| compound | space group | method | distance to the next valence band of its spin [eV] |
|---|---|---|---|
| NaCeNiF6 | P-31c | ML-r2SCAN+U | 0.000 |
| CuHg(SeO3)2 | P21/c | ML-r²SCAN | 0.003 |
| HoHfMg4CoN5 | Cc | ML-r²SCAN | 0.030 |
| Rb3YNp2S6 | P-3m1 | ML-r2SCAN+rVV10 | 0.013 |